Q: What does ML-r2SCAN+rVV10 with HSE06 band edges give for cubic SnTe(111) contacted by orthorhombic Ir3Si4(100) (remark: this method failed a lab check)?
A: The ΦBn is 0.3 eV.

Task: estimate the ML-r2SCAN+rVV10 with HSE06 band edges result for tetragonal InGaAs2(001) [zincblende (100)] contacted by cubic Ni3Ge(100) (remark: this method failed a lab check).
Answer: ΦBn 0.2 eV

Q: What does ML-r2SCAN+rVV10 with HSE06 band edges give for C2/m TaAs2(100) on R-3m GaGeTe(0001) (remark: this method failed a lab check)?
A: The ΦBn is 0.5 eV.

Task: estimate the ML-r2SCAN+rVV10 with HSE06 band edges result for rhombohedral KLaO2(10-14) contacted by C49 ZrSi2(010) (remark: this method failed a lab check).
Answer: ΦBn 1.3 eV

Q: What does ML-r2SCAN+rVV10 with HSE06 band edges give for cubic MgSe(100) contacted by B1 TbTe(100) (remark: this method failed a lab check; 4f levels left out)?
A: The ΦBn is 0.2 eV.

Task: estimate the ML-r2SCAN+rVV10 with HSE06 band edges result for trigonal CaCd2P2(10-11) contacted by cubic ScAl3(110) (remark: this method failed a lab check).
Answer: ΦBn 0.6 eV

Q: What does ML-r2SCAN+rVV10 with HSE06 band edges give for rhombohedral InGaZnO4(11-20) contacted by tetragonal TaMoN(001) (remark: this method failed a lab check)?
A: The ΦBn is -0.1 eV.

Task: estimate the ML-r2SCAN+rVV10 with HSE06 band edges result for rhombohedral Sb2Te3(0001) contacted by hexagonal MgB2(10-11) (remark: this method failed a lab check).
Answer: ΦBn -0.3 eV

Task: estimate the ML-r2SCAN+rVV10 with HSE06 band edges result for hexagonal Ba4Ta2O9(0001) contacted by face-centered cubic Rh(111) (remark: this method failed a lab check).
Answer: ΦBn 4.7 eV

Q: What does ML-r2SCAN+rVV10 with HSE06 band edges give for orthorhombic Y3GaO6(110) contacted by tetragonal Sn(110) (remark: this method failed a lab check)?
A: The ΦBn is 2.0 eV.

Q: What does ML-r2SCAN+rVV10 with HSE06 band edges give for chalcopyrite-type ZnSnSb2(110) contacted by orthorhombic Ag3Sn(021) (remark: this method failed a lab check)?
A: The ΦBn is 0.3 eV.

Q: What does ML-r2SCAN+rVV10 with HSE06 band edges give for monoclinic MnPS3(001) contacted by trigonal SiTe2(0001) (remark: this method failed a lab check)?
A: The ΦBn is 1.2 eV.

Task: estimate the ML-r2SCAN+rVV10 with HSE06 band edges result for R3m NiS(02-21) on R-3 Te4O9(0001) (remark: this method failed a lab check).
Answer: ΦBn 0.9 eV

Task: estimate the ML-r2SCAN+rVV10 with HSE06 band edges result for trigonal CaO2H2(0001) contacted by orthorhombic WP2(111) (remark: this method failed a lab check).
Answer: ΦBn 3.8 eV

Q: What does ML-r2SCAN+rVV10 with HSE06 band edges give for Pnma Co2Si(001) on P42/nmc ZrO2(001) (remark: this method failed a lab check)?
A: The ΦBn is 1.3 eV.

Task: estimate the ML-r2SCAN+rVV10 with HSE06 band edges result for Pbcn Mo2C(010) on P-3m1 Sm2O2S(01-11) (remark: this method failed a lab check; 4f levels left out).
Answer: ΦBn 1.0 eV

Q: What does ML-r2SCAN+rVV10 with HSE06 band edges give for P4/mbm Mo3B2(100) on Fm-3m MgO(100) (remark: this method failed a lab check)?
A: The ΦBn is 2.7 eV.

Q: What does ML-r2SCAN+rVV10 with HSE06 band edges give for tetragonal ZnSnAs2(110) contacted by tetragonal Ti4O5(001) (remark: this method failed a lab check)?
A: The ΦBn is 0.3 eV.

Q: What does ML-r2SCAN+rVV10 with HSE06 band edges give for P63/mcm Ti5Si3(10-10) on Pbcn CaNb2O6(010) (remark: this method failed a lab check)?
A: The ΦBn is 0.8 eV.

Q: What does ML-r2SCAN+rVV10 with HSE06 band edges give for cubic CsPbCl3(110) contacted by cubic Ba3SnO(110) (remark: this method failed a lab check)?
A: The ΦBn is -0.2 eV.

Task: estimate the ML-r2SCAN+rVV10 with HSE06 band edges result for cubic La2O3(110) contacted by bct In(110) (remark: this method failed a lab check).
Answer: ΦBn 1.5 eV

Q: What does ML-r2SCAN+rVV10 with HSE06 band edges give for post-perovskite CaPtO3(010) contacted by cubic Ir(100) (remark: this method failed a lab check)?
A: The ΦBn is 1.3 eV.

Q: What does ML-r2SCAN+rVV10 with HSE06 band edges give for P21/m Nb2Se3(10-1) on P63mc AlN(11-20) (remark: this method failed a lab check)?
A: The ΦBn is 3.6 eV.

Q: What does ML-r2SCAN+rVV10 with HSE06 band edges give for cubic ScNiBi(110) contacted by trigonal Ta2C(0001) (remark: this method failed a lab check)?
A: The ΦBn is 0.1 eV.

Q: What does ML-r2SCAN+rVV10 with HSE06 band edges give for P-6m2 MoP(0001) on I4mm BaSrTi2O6(100) [perovskite (110)] (remark: this method failed a lab check)?
A: The ΦBn is 0.1 eV.

Q: What does ML-r2SCAN+rVV10 with HSE06 band edges give for scheelite-type CaWO4(112) contacted by hexagonal MoP(10-10) (remark: this method failed a lab check)?
A: The ΦBn is 1.7 eV.

Q: What does ML-r2SCAN+rVV10 with HSE06 band edges give for tetragonal CdSnP2(100) contacted by cubic CoGa(110) (remark: this method failed a lab check)?
A: The ΦBn is 0.4 eV.

Task: estimate the ML-r2SCAN+rVV10 with HSE06 band edges result for cubic TiCoSb(110) contacted by trigonal Ti6O(0001) (remark: this method failed a lab check).
Answer: ΦBn 0.5 eV

Task: estimate the ML-r2SCAN+rVV10 with HSE06 band edges result for orthorhombic SrCO3(100) contacted by cubic VN(100) (remark: this method failed a lab check).
Answer: ΦBn 2.3 eV

Q: What does ML-r2SCAN+rVV10 with HSE06 band edges give for orthorhombic SrZrO3(010) contacted by full-Heusler Co2FeAl(110) (remark: this method failed a lab check)?
A: The ΦBn is 2.0 eV.

Q: What does ML-r2SCAN+rVV10 with HSE06 band edges give for P63/mmc Zr(0001) on P63mc ZnO(10-10) (remark: this method failed a lab check)?
A: The ΦBn is -0.1 eV.

Task: estimate the ML-r2SCAN+rVV10 with HSE06 band edges result for rhombohedral Ga7Te10(01-12) contacted by trigonal Ta2C(01-11) (remark: this method failed a lab check).
Answer: ΦBn 0.8 eV